Estimated by a model fitted to DFT

{"formula": "rhombohedral BaTiO₃ (11-20) grown on Ca₃WO₆ (10-1)", "xc": "ML-estimated r2SCAN+rVV10", "work of separation (WoS) [J m-2]": 2.3}